Estimates, from a fitted model

# ML-estimated linear thermal expansion coefficient [10⁻⁶/K]; ML-estimated Debye temperature [K]; ML-estimated total thermal conductivity [W/m·K]
HfSeSO7, 11.3 309 2.28
Ca4.61Nd0.39P3O12F, 12.4 542 1.94